ML estimates for possibly hypothetical materials:

With ML-r2SCAN+rVV10 shifted to the HSE06 gap, we obtain for Cs2KRbNa4Se4 (P3m1) a predicted optical absorption onset relative to E_g of 0.115 eV.
With ML-r2SCAN+rVV10 shifted to the HSE06 gap, we obtain for Ra2TeO (P4/nmm) a predicted optical absorption onset relative to E_g of 0.212 eV.
With ML-r2SCAN shifted to the HSE06 gap, we obtain for CaB2PtO6 (P21/c) a predicted optical absorption onset relative to E_g of 0.180 eV.
With ML-r2SCAN+rVV10 shifted to the HSE06 gap, we obtain for SnLiKP2 (C2/m) a predicted optical absorption onset relative to E_g of 0.141 eV.